Values estimated by a neural network for materials that may not exist:

Within ML-r2SCAN shifted to the HSE06 gap, monoclinic Mg2ZrO4(TeO3) (P21, no. 4) is found to have an optical anisotropy Δn (589 nm) of 0.044.
Mn2HfO4 (Pbam) was studied in ML-r2SCAN+U and HSE06, where its total infrared absorption intensity equals 5652 km/mol.
Within ML-r2SCAN+rVV10, triclinic C15H16AgN3O3Se (P-1, no. 2) is found to have a splitting between the lowest and second-lowest conduction bands of 0.08 eV.
Within ML-HSE06 + SOC, the junction between In0.125Al0.375Ga0.5As0.5625P0.4375 and InGaP (In content 31.25%) on a (001) In0.25Al0.75P substrate is found to have a predicted band gap of In0.3125Ga0.6875P of 2.15 eV.
melt-quenched amorphous As0.58Se0.3Sb0.12 was studied in ML-r2SCAN+rVV10 (remark: a learned potential made the glass), where its average distance between bonded atoms equals 2.522 angstrom.
tetragonal PdMn2Cd intermetallic (I4/mmm, no. 139) was studied in ML-DFT-r2SCAN, where its interband imaginary permittivity ε″ at 0.5 eV equals 43.6.
cubic Ho4PdIn intermetallic (F-43m, no. 216) was studied in ML-DFT-r2SCAN, where its D_calc equals 9.2 g/cm³.
Within ML-DFT-r2SCAN, tetragonal La2RhZn3Sb4 (lanthanum rhodium zinc antimonide) (P-4m2, no. 115) is found to have a DOS at the Fermi level of 0.387 per eV per atom.